Estimates, from a fitted model

# ML-estimated fusion temperature [kelvin]; ML-estimated incompressibility [GPa]; ML-estimated average volume per atom [Å³]
NaPO2: 822 36 13.83
HfSi3: 1716 130 15.89
barium orthogermanate: 1880 74 17.03
K5Re2Cl13: 782 17 27.0
SrAg2Br4: 726 27 28.4
PdSe2I6 (space group No. 15): 486 14 36.1
CaCo3Br8: 784 17 27.2
VRhSi: 1966 210 13.43
Sr2BiI7: 831 14 43.4
Mo0.98W0.02 (space group No. 229): 2864 270 15.50
In7P10H: 1077 59 23.3
Si0.9Pb0.1: 1200 90 21.2
Si3Co4: 1504 200 11.49
Cs7Ti2Pb3I21: 802 11 44.9
EuSn: 1453 39 31.5
CsGa: 743 14 40.4
CsCu3: 925 32 24.9
OsBr4: 503 13 29.1
CaK2Mg(PO4)2: 1477 75 12.79
Mn2Ag5: 1205 90 17.01
cobalt thiogallate: 1382 43 19.88
Ba2Ti2In3As3S18: 1035 29 24.6
YbBiF6: 1155 60 13.39
SRh: 1544 170 14.80
Ba4Sb2Pb: 1423 29 41.5
chlorine monofluoride: 176 7.7 20.0
Mn3Fe2Sb6O21: 1518 180 11.43
Ga3Cu4B3S2O19: 1223 80 10.95
WS12: 486 12 25.0
Pt3In4 (space group No. 71): 1323 130 19.22
NaSe4SbPd2: 954 40 23.2
Nb3Cu9P2Se14: 1200 37 22.0